At the ML-DFT-PBEsol level, AuMo<sub>2</sub>Ge in Fm-3m shows a mean atomic volume of 15.4 Å3/atom. At the ML-DFT-r2SCAN level, Al<sub>2</sub>AgBi<sub>2</sub>H<sub>4</sub>Pd<sub>15</sub> in I4<sub>1</sub>/amd shows a mean atomic volume of 14.2 Å3/atom.